Estimates, from a fitted model

For each compound: ML-estimated thermal conductivity [W m⁻¹ K⁻¹]; ML-estimated formation enthalpy [eV/atom]; ML-estimated Debye temperature [K]; ML-estimated shear modulus μ [GPa]; ML-estimated bulk modulus [GPa]
LiY0.66Lu0.34F4 is 4.31 -4.05 399 36 84
HfMgN2 is 11.4 -1.69 570 150 193
In₇AlP₈ is 12.0 -0.39 314 35 71
K₂LiBe₂H₇ is 3.27 -0.33 469 16 20.1
CsGdZnS0.1Se2.9 (Cmcm) is 0.85 -1.63 178 16 27.6
BaSiBiO is 2.15 -1.55 186 22 44.6
Y₂NaCBr₃ is 1.39 -1.63 229 18 34.6
Cd₀.₉₉Mg₀.₀₁Te is 3.79 -0.51 158 14 41.3
Zr0.5Ti0.5CoSb is 11.7 -0.71 399 78 131
Ni₂PdGe is 5.3 -0.35 384 73 187
cubic La₃Al₅O₁₂ (Ia3̄d) is 8.3 -3.63 611 90 166
ZnCo₀.₉Ni₀.₁S₂ is 4.06 -0.72 307 29 67
S₂Te is 1.79 0.00 177 12 16.3
Nd3B5O12 (Ia-3d) is 5.7 -3.27 590 79 159
Ba₅Si₂Sb₆ is 1.03 -0.90 187 18 33.1
Sr4LaB3O10 is 1.48 -3.24 399 37 86
Cd₀.₉₄Be₀.₀₆Se is 3.43 -0.71 187 17 55
cubic Mg₂Ge₀.₅Si₀.₅ (Fm3̄m) is 4.00 -0.30 521 48 54
silicon monoselenide (SiSe) is 7.0 -0.43 244 17 27.1
AgGd₀.₃La₀.₇Se₂ is 0.62 -1.45 205 24 58
RhBi₃ is 6.2 -0.16 141 23 68
Ca3SnSb4Te7S3 is 0.495 -0.74 194 17 33.9
ZnSbO is 4.39 -0.97 253 27 58
Zr₂Hg₃S₇ is 0.95 -0.98 192 19 46.9